Machine-learned estimates follow: all values approximate what the named method would give, and none is a calculation or measurement. Some random noise has been added.

The incremental interstitial binding energy obtained with estimated HSE06 for the defect in silicon made by adding a single Hf interstitial to the In2V complex (remark: all defects neutral) is 2.18 eV.
The estimated r2SCAN+rVV10 result for the relaxed separation energy per unit area of the Tl(0001)/MoB2(01-12) (rhombohedral MoB2 structure) junction incorporating 1.4e15 F atoms per square centimetre (remark: this method has passed no lab check, and failed one on pairs that react) is about 0.9 J/m2.
The trapping energy (energy released when the neutral cluster binds one more neutral interstitial) for an extra W atom between lattice sites held at a vacancy decorated with three Te on adjacent substitutional sites in Ge, according to estimated HSE06, is about 1.4 eV.
Turning to a single vanadium interstitial located at the Si(111)/YRh (relaxed from COD 2310893) boundary (remark: an idealized interface), the estimated r2SCAN minimum segregation energy (interface minus semiconductor interior, at the most favourable site) amounts to about -1.96 eV.
For a system consisting of Sb on a host lattice site at the plane of contact between HfGe (FeB type) and Ge(110) (remark: an idealized interface), the estimated r2SCAN segregation energy (negative when the best interface site is more stable than a site inside the semiconductor) is -1.3 eV.
Note on an extra Li atom between lattice sites held at a cluster of three In substituted next to a vacancy in germanium: capture energy (drop in energy on adding one neutral interstitial to the neutral cluster) with estimated HSE06 is 1.1 eV.
According to estimated r2SCAN, the dopant segregation energy (best interface site relative to the semiconductor interior, negative if the interface is preferred) for Bi on a host lattice site at the buried interface of RhGa-covered Si(111) (remark: an idealized interface) equals -1.0 eV.
Within estimated HSE06, the neutral complex binding energy for P occupying one O site immediately neighbouring interstitial B in quartz-type GeO2 comes to 3.7 eV.
The estimated r2SCAN functional places the relaxed work of separation (impurity left on the energetically preferred surface) for the Hf(0001)/Fe2P-type Pd2Si(11-21) interface with 4.7 F atoms per square nanometre (remark: not checked against measurements) at 1.5 J/m².
